* InAs (F-43m), Mg on In's site: ML-DD-RSH-CAM (remark: further charges may be stable) (-1/0) CTL above the VBM 0.0 eV